About these data: all values are estimated by a machine-learned model of the named method and are neither calculated nor measured. Some random noise has been added.

Property: pair binding energy (energy of the isolated neutral defects minus that of the neutral pair); system: the B_i defect and an extra C atom between lattice sites in adjacent positions in the zinc-blende CdTe lattice; surrogate HSE06 value: 4.2 eV.
Applied to a single Nb atom replacing B directly beside one Ru atom in an interstitial position in cubic BN (remark: all defects neutral), surrogate HSE06 gives the defect-pair binding energy as 0.7 eV.
Checked the surrogate HSE06 defect-pair binding energy (all species neutral, positive for attraction) for interstitial H and Cr at a site normally held by Zn on neighbouring sites in ZnS and got about 1.9 eV.
Result for the Sc_i defect and a single S atom replacing P in adjacent positions in the InP lattice, surrogate HSE06 level, binding energy (neutral pair relative to its separate neutral parts, positive if bound): 0.34 eV.
In this work, the pairing energy (isolated neutral defects minus neutral pair, positive if bound) for α-Al2O3 in which a vacancy on the O sublattice has captured an extra Co atom between lattice sites at the surrogate HSE06 level is about 4.2 eV.
For the defect-pair binding energy (all species neutral, positive for attraction) of the 1NN complex of the Sb-on-As substitution with one Co atom in place of a host Al atom in zinc-blende AlAs, surrogate HSE06 yields 0.1 eV.
For the defect-pair binding energy of interstitial Na trapped at an empty O lattice site in Ga2O3 (remark: all defects neutral), surrogate HSE06 yields 1.4 eV.
In this work, the binding energy for the nearest-neighbour configuration of Pd at an interstitial site and a single Cu interstitial in C (Fd-3m) (remark: all defects neutral) at the surrogate HSE06 level is about 3.07 eV.
We consider Si occupying one O site paired with the N-on-O substitution at nearest-neighbour distance in Cu2O, for which the surrogate HSE06 pair binding strength (energy by which the neutral pair lies below its separate neutral constituents) is about -0.50 eV.
